Estimates, from a fitted model

For each compound: ML-estimated longitudinal sound velocity [km/s]; ML-estimated Debye temperature [K]; ML-estimated bulk modulus [GPa]
Y$_4$Ni$_3$ intermetallic = 3.86 207 64
Ba2In3Pt10 = 3.76 215 138
lutetium lead oxide (Lu$_2$Pb$_2$O$_7$) = 4.97 355 168
mercury nickel fluoride (Hg$_{0.25}$Ni$_{0.75}$F$_2$) [#225] = 4.90 323 97
chromium tin telluride (CrSnTe$_3$) = 2.83 181 33.2